ML estimates for known or invented materials:

At the ML-r2SCAN+rVV10 level, Cs2HgSiTe4 [I-42m] shows a mh* of 0.96 m0.
At the ML-r2SCAN+rVV10 level, GaAlSeS [P3m1] shows a mh* of 0.53 m0.